compound  space group  case  method  result
orthorhombic ZrCu₂  Immm  neutral Zr vacancy (V_Zr), Zr-rich limit  ML-r²SCAN  E_f (unrelaxed) 2.87 eV
thiospinel FeIn₂S₄  -  -  ML-r²SCAN+rVV10  phonon free energy at 600 K -138 meV/atom
monoclinic ZrTi₂NbY₄  P2/m  -  ML-r²SCAN  density of states at the Fermi energy including spin-orbit interaction 1.00 per eV per atom
monoclinic MgTeO₄  P2/c  300 K  ML-r²SCAN  median mean free path (MFP) of heat-conducting phonons 55 nm